Estimated by a model fitted to DFT

{"formula": "carborundum", "sg": "#216", "case": "diffusion of the Hf_Si-Vac_Si complex, 3C, net charge +4", "xc": "ML-r²SCAN", "migration barrier [eV]": 4.9}
{"formula": "zirconium oxide", "sg": "#137", "case": "Pd_i migration, tetragonal, singly positive", "xc": "ML-HSE", "migration barrier [eV]": 1.75}
{"formula": "yttrium oxide fluoride", "sg": "#166", "case": "diffusion of the W_Y-Vac_Y complex, rhombohedral, net charge 0", "xc": "estimated r²SCAN", "migration barrier [eV]": 3.57}
{"formula": "carbon", "sg": "#227", "case": "diffusion of the Be_C-Vac_C complex, diamond-cubic, doubly negative", "xc": "ML-predicted HSE", "migration barrier [eV]": 6.34}
{"formula": "gallium(III) nitride", "sg": "#186", "case": "Mn_i migration, wurtzite, singly positive", "xc": "ML-predicted r²SCAN", "migration barrier [eV]": 1.58}
{"formula": "ZnS", "sg": "F-43m", "case": "W migration by the vacancy mechanism, zinc-blende, on Zn's site, paired with a vacancy of Zn, charge -2", "xc": "ML-estimated HSE", "migration barrier [eV]": 1.84}
{"formula": "germanium oxide", "sg": "#152", "case": "W_i migration, α-quartz, net charge +6", "xc": "estimated HSE", "migration barrier [eV]": 1.73}
{"formula": "gallium(III) arsenide", "sg": "#216", "case": "diffusion of the C_As-Vac_As complex, zinc-blende, doubly positive", "xc": "ML-HSE", "migration barrier [eV]": 2.39}
{"formula": "cadmium(II) telluride", "sg": "#216", "case": "Sn_i migration, zinc-blende, net charge +4", "xc": "estimated r²SCAN", "migration barrier [eV]": 1.34}
{"formula": "titania", "sg": "#141", "case": "F_i migration, anatase, singly positive", "xc": "surrogate HSE", "migration barrier [eV]": 1.93}
{"formula": "germanium", "sg": "#227", "case": "diffusion of the O_Ge-Vac_Ge complex, diamond-cubic, doubly negative", "xc": "ML-predicted HSE", "migration barrier [eV]": 1.26}
{"formula": "hafnium dioxide", "sg": "#29", "case": "Co_i migration, polar orthorhombic, singly negative", "xc": "ML-r²SCAN", "migration barrier [eV]": 1.15}
{"formula": "NiSi2", "sg": "Fm-3m", "case": "Co migration by the vacancy mechanism, fluorite-type, on Si's site, paired with a vacancy of Si", "xc": "surrogate r²SCAN", "migration barrier [eV]": 1.86}
{"formula": "zinc(II) oxide", "sg": "#186", "case": "Te_i migration, wurtzite, doubly positive", "xc": "surrogate r²SCAN", "migration barrier [eV]": 0.73}
{"formula": "yttrium aluminum garnet", "sg": "#230", "case": "Fe_i migration, garnet, net charge 0", "xc": "ML-predicted HSE", "migration barrier [eV]": 0.46}
{"formula": "elemental silicon", "sg": "#227", "case": "Zr_i migration, diamond-cubic, net charge 0", "xc": "ML-predicted HSE", "migration barrier [eV]": 2.25}